# Neural-network predictions for real and hypothetical materials (not calculations)

Calculations on Ta11OsSi24 [C2] with ML-r2SCAN yield a R(633 nm) of 48.2 %.